Estimates, from a fitted model

# ML-estimated energy gap [eV]; ML-estimated elastic modulus E [gigapascals]; ML-estimated volume per atom [Å³]; ML-estimated room-temperature thermal conductivity [W/(m K)]
Hg3S2I1.6Br0.4: 2.28 25.3 30 0.316
Cs4W5V2O22: 2.66 70 16.3 1.28
Rb2Lu0.8B0.2NaBr6: 5.34 20.8 34 0.52
KPS2: 2.60 18.8 27 1.75
LiK2PS4: 3.66 23.5 24 1.18
P2Pt3S7.6Se0.4: 1.96 31.6 23 3.11
GeS0.37Se0.63: 1.32 49.6 22 1.40
RbB3S5: 3.38 31.2 22 2.67
FeNi2C6N6: 3.11 58 15.0 4.28
Li2HgSnSe4: 1.50 34.9 26 1.36
C0.9B0.1: 3.69 710 6.6 243
Yb0.5Sc1.5O3 (R-3c, #167): 4.27 227 12.1 5.6
Li2Te0.94O0.06S3: 2.05 41.1 20 1.38
R-3m LuTlS2: 1.96 72 25 1.42
V3BiS6: 0.37 95 18.4 1.50
RbBC4NF9: 6.08 12.1 14.0 1.12
Cu1.64Rb0.36GeS3: 1.96 65 21 0.97
Tl2AlScSe4: 1.48 43.3 26 0.57
Cr3Mg2K2S12: 1.56 32.7 23 1.59
Pt2Bi2S7: 0.95 61 21 3.73
InHoBa2Te5: 1.34 43.6 35 0.64
AgLaGeSe4: 1.93 50 26 0.64
P3TbAl2: 1.43 109 21 3.52
PrNO4: 4.21 73 12.9 2.32